Output of a DFT surrogate

With ML-r2SCAN+rVV10 with HSE06 band edges, we obtain for aluminum at the magnesium position (Al_Mg) in Mg2CdSe3 (space group Cc, no. 9) (remark: further charges may be stable) a (+/0) defect level above the top of the valence band of 2.9 eV.

Calculations on CS2 (space group P1) with ML-r2SCAN and r2SCAN+rVV10 yield a low-frequency dielectric constant of 4.4.

With ML-r2SCAN+rVV10 with HSE06 band edges, we obtain for the single-layer InSe/Ag (100) interface (remark: this method failed a lab check) a Φ_Bn of 0.1 eV.

With ML-HSE06, we obtain for glassy GaGeSeS (atomic ratio Ga:Ge:Se:S = 12:24:48:16) (remark: a learned potential made the glass) an estimated bandgap without tail states of 2.3 eV.

With ML-HSE06, we obtain for Ca4P6O19 (space group P-1, no. 2) an estimated band gap of 7.5 eV.

With ML-r2SCAN+rVV10 on a learned potential's paths, we obtain for Cd migration by the interstitial mechanism in CdSe (space group I4/m) (charge: 2, path: the easiest) an E_mig of 0.4 eV.

With ML-r2SCAN, we obtain for a neutral oxygen vacancy defect (v_O) in Ag6GeO4(SeO4) (space group I41/amd, no. 141) (O-rich) a formation energy of 1.3 eV.

With ML-r2SCAN, we obtain for Th3AsN3 (space group R3m) a bulk modulus B of 123 GPa.

Calculations on a crystalline PbZr gate on a-ZrO2, interfacial oxygen 2 nm⁻² with ML-r2SCAN (remark: a learned potential made the glass; this method failed a lab check) yield an EWF of 3.6 eV.

With ML-r2SCAN, we obtain for Zn(HSeO4)2 (space group P21/c, no. 14) a low-frequency dielectric constant of 6.5.

Calculations on the junction between In0.25Ga0.75As0.25Sb0.75 and InAs grown on InP(001) with ML-HSE06+SOC (remark: this method failed a lab check) yield a conduction band offset E_c(InAs) − E_c(In0.25Ga0.75As0.25Sb0.75) of -0.7 eV.

Calculations on LiBiBr4 (space group C2/m, no. 12) with ML-HSE06 yield an estimated band gap of 3.1 eV.

With ML-r2SCAN with HSE06's shift, we obtain for amorphous Si54La28Al18 oxynitride with 37% N (remark: a learned potential made the glass; this method failed a lab check) an estimated E_g (Tauc) of 4.6 eV.

Calculations on the junction between Ba0.5Pb0.5TiO3 and SrTiO3 grown on K0.5Ag0.5Ta0.25Nb0.75O3(001) with an ML model of a dielectric-dependent hybrid+SOC (remark: this method failed a lab check) yield a valence band offset E_v(Ba0.5Pb0.5TiO3) − E_v(SrTiO3) of 0.6 eV.

Calculations on amorphous In64Sc18Al18 oxynitride with 40% N with ML-r2SCAN (remark: a learned potential made the glass) yield a static dielectric constant of 18.

Calculations on Ni9Pt (space group R3m) with ML-r2SCAN yield an estimated band gap of 0.0 eV.

With ML-HSE06+SOC, we obtain for the junction between GaN and Cd0.1875Zn0.8125O grown on GaN(10−10) (remark: this method failed a lab check) a conduction band offset E_c(Cd0.1875Zn0.8125O) − E_c(GaN) of -0.8 eV.

Calculations on the junction between PbHf0.25Sn0.75O3 and BaTiO3 grown on BaSnO3(001) with an ML model of a dielectric-dependent hybrid+SOC (remark: this method failed a lab check) yield a conduction band offset E_c(BaTiO3) − E_c(PbHf0.25Sn0.75O3) of -0.7 eV.

Calculations on Sc and Co on each other's sites in C15 ScCo2 (charge: 0) with ML-r2SCAN yield a swap energy ΔE_swap for two nearby atoms of 1.8 eV.

With ML-r2SCAN, we obtain for V2CuAu (space group P4mm, no. 99) a bulk modulus B of 148 GPa.

Calculations on a SbTi gate on a-SiO2 with ML-r2SCAN (remark: a learned potential made the glass; this method failed a lab check) yield an EWF of 4.3 eV.

Calculations on amorphous Zr45Pb29Si26 oxide with ML-r2SCAN (remark: a learned potential made the glass) yield a static dielectric constant of 17.

Calculations on a NaKSc2Te4(0001) slab (space group R-3m, no. 166) with ML-r2SCAN+rVV10 yield an ionization potential of 2.1 eV.

With ML-PBEsol, we obtain for PdAuSnSb (space group P3m1) a room-temperature resistivity of 15 micro-ohm cm.